{"formula": "C(100) (Fd-3m) on Nb2O5(001) (C2/c), fit 2", "xc": "ML-r2SCAN+rVV10 with HSE06 band edges", "VBO (film − the substrate) [eV]": 2.5}
{"formula": "a-Si-Sr-Al-O-N (cation ratio Si:Sr:Al = 65:21:14, N/(N+O) = 0.5)", "xc": "ML-r2SCAN with HSE06's shift", "remark": "a learned potential made the glass; this method failed a lab check", "estimated Tauc gap energy ET [eV]": 4.9}
{"formula": "triclinic (NH4)2SnAs4O13", "sg": "P-1", "xc": "ML-hybrid DFT (HSE06)", "estimated energy band gap [eV]": 5.1}
{"formula": "Mn3Mg gate on amorphous HfSiO4", "xc": "ML-DFT (r2SCAN)", "remark": "a learned potential made the glass", "work per unit area to separate the interface without relaxation [J m-2]": 1.4}